Estimates from a network trained on simulations

ML-r2SCAN+rVV10 with HSE06 band edges gives the V(110)–BP(110) interface a ΦBn of 1.22 eV.
ML-r2SCAN+rVV10 with HSE06 band edges gives the Pt(001)–YTaO₄(010) interface a ΦBn of 1.87 eV.
ML-r2SCAN+rVV10 with HSE06 band edges gives the Ag(111)–Al₂SiO₅(001) interface a ΦBn of 3.62 eV.
ML-r2SCAN+rVV10 with HSE06 band edges gives Al(111) on SnO2(100) (rutile structure) a ΦBn of -0.60 eV.
ML-r2SCAN+rVV10 with HSE06 band edges predicts that the Os(0001)–diamond-type C(001) interface has a ΦBn of 4.48 eV.
ML-r2SCAN+rVV10 with HSE06 band edges gives the Sn(100)–AlPO₄(101̄2) interface a ΦBn of 2.65 eV.
ML-r2SCAN+rVV10 with HSE06 band edges predicts that the Nb(110)–ZnTiO₃(101̄4) interface has a ΦBn of 0.99 eV.
ML-r2SCAN+rVV10 with HSE06 band edges gives Cu(111) on SiO2(001) (α-cristobalite structure) a ΦBn of 3.45 eV.